| Compound | Space group | System | Method | Remark | Result |
|---|---|---|---|---|---|
| monoclinic Br<sub>4</sub>Cs<sub>2</sub>STeU | P2, monoclinic | T = 300 K | ML-r²SCAN+rVV10 | - | lattice contribution to thermal conductivity in the isotopically pure limit 0.292 W/m·K |
| monoclinic P<sub>64</sub>V<sub>15</sub>Zr | C2, monoclinic | - | ML-r²SCAN | - | plasma frequency ω<sub>p</sub> 0.63 eV |
| Sr2PdAs2 | Immm | (112) surface | ML-r²SCAN | - | E<sub>surf</sub> 0.70 J/m² |
| monoclinic CaFMgO<sub>4</sub>P | Pm, monoclinic | T = 300 K | ML-r²SCAN | - | lattice contribution to thermal conductivity in the isotopically pure limit 2.47 W/m·K |
| tetragonal AgBa<sub>16</sub>Ge<sub>3</sub>Rh<sub>4</sub> | P4mm, tetragonal | - | ML-r²SCAN | - | plasma frequency ω<sub>p</sub> 1.47 eV |
| monoclinic AsHO<sub>13</sub>P<sub>4</sub>Rb<sub>2</sub> | Cc, monoclinic | - | ML-r²SCAN | - | CBM effective mass 2.30 mₑ |
| tetragonal PdPt<sub>2</sub>V | P4/mmm, tetragonal | - | ML-r²SCAN | - | E<sub>form</sub> -0.46 eV/atom |
| crystalline Re3Ti on amorphous HfO2 with 4.5 O/nm² between them | - | - | ML-r²SCAN | a learned potential made the glass; this method failed a lab check | effective gate work function φ<sub>m</sub>,eff 4.26 eV |
| interface between Mo<sub>3</sub>Mg and amorphous HfO<sub>2</sub> | - | - | ML-r²SCAN | a learned potential made the glass | unrelaxed work of separation 2.29 J/m² |
| triclinic Ag<sub>2</sub>O<sub>7</sub>Te<sub>2</sub> | P-1, triclinic | native Ag interstitial (Ag<sub>i</sub>) | ML-r²SCAN with HSE06 band edges | further charges may be stable | trap level E<sub>t</sub> − E<sub>v</sub> (+/0) 1.44 eV |
| CuH14C11SN7 | P-1 | - | ML-DD-r²SCANH with spin-orbit coupling | - | estimated bandgap 4.74 eV |
| Zr12Fe6Ge | P2 | - | ML-r²SCAN | - | E<sub>form</sub> -0.09 eV/atom |
| triclinic F<sub>2</sub>N<sub>3</sub>Ru | P-1, triclinic | - | ML-HSE | - | estimated bandgap 3.76 eV |
| HgFe2F6 | P21/c | - | ML-r²SCAN+U | - | CBM effective mass 0.64 mₑ |
| crystalline W3IrN4 on amorphous Al2O3 | - | - | ML-r²SCAN | a learned potential made the glass; this method failed a lab check | effective gate work function φ<sub>m</sub>,eff 5.10 eV |
| Fm-3m Cs2ZrCl6(111) on Fm-3m K2PdCl6(110) | - | - | ML-r²SCAN+rVV10 with HSE06 band edges | - | VBO (film relative to the substrate) 0.16 eV |
| Mo(As) alloy at 600 K | - | - | ML-r²SCAN | - | segregation free energy at grain boundaries (ΔF<sub>seg</sub>) -1.23 eV |
| LiMgZnBeScSe5 | Pm | - | ML-r²SCAN | - | clamped-ion permittivity ε<sub>∞</sub> computed with the r2SCAN functional 5.94 |
| tetragonal Al<sub>2</sub>MgN<sub>4</sub>Ti | I-42m, tetragonal | Mg on the Al site (Mg<sub>Al</sub>) | ML-DD-RSH-CAM | further charges may be stable | trap level E<sub>t</sub> − E<sub>v</sub> (0/−) 1.12 eV |
| non-crystalline hafnium silicon germanium aluminum oxide (Si/(Hf+Si+Ge+Al) = 0.32, Ge/(Hf+Si+Ge+Al) = 0.19, Al/(Hf+Si+Ge+Al) = 0.08) | - | - | ML-r²SCAN+rVV10 | a learned potential made the glass | volumetric mass density 5.46 g cm⁻³ |
| hexagonal Al<sub>2</sub>As<sub>2</sub>Ra | P6<sub>3</sub>/mmc, hexagonal | - | ML-r²SCAN | - | effective mass of holes 0.277 mₑ |
| Sr2InAlS5 | Cmc21 | - | ML-r²SCAN | - | effective mass of holes 1.95 mₑ |
| monoclinic Ge<sub>2</sub>O<sub>6</sub>Si | C2/c, monoclinic | - | ML-r²SCAN | - | clamped-ion permittivity ε<sub>∞</sub> computed with the r2SCAN functional 2.51 |
| monoclinic Ga<sub>2</sub>InLa<sub>3</sub>O<sub>9</sub> | Cm, monoclinic | - | ML-r²SCAN | - | mean linear CTE at 300 K 9.2 ppm/°C |
| hexagonal Al<sub>6</sub>HgRh<sub>4</sub> | P-6m2, hexagonal | - | ML-r²SCAN | - | estimated bandgap 0.00 eV |
| monoclinic MgWO<sub>4</sub>(010)/BaLiSb(10-10) (P6<sub>3</sub>/mmc) interface | - | - | ML-r²SCAN+rVV10 | this method failed a lab check | interfacial work of separation 0.59 J/m² |
| hexagonal Mo<sub>10</sub>S<sub>26</sub>Ti<sub>3</sub>Tl(10-10) surface | P6<sub>3</sub>/m, hexagonal | - | ML-RPBE | - | ΔE_OH* (RPBE) -1.28 eV |
| MgTa3O8 | C2/c | - | ML-HSE | - | electronic dielectric constant 5.72 |
| orthorhombic CrN<sub>14</sub>P<sub>2</sub>U<sub>8</sub>V<sub>7</sub>(110) surface | Cmm2, orthorhombic | - | ML-GGA-PBEsol | - | work function 3.39 eV |
| orthorhombic Cu<sub>10</sub>MgY | Pmmm, orthorhombic | - | ML-r²SCAN | - | plasma frequency ω<sub>p</sub> 5.58 eV |
| tetragonal HgMgP<sub>4</sub>Sn<sub>2</sub> | I-4, tetragonal | - | ML-r²SCAN+rVV10 | - | effective mass of holes 0.52 mₑ |
| cubic Ag<sub>2</sub>CaCeGe<sub>4</sub> | I-43m, cubic | - | ML-HSE | - | estimated bandgap 0.00 eV |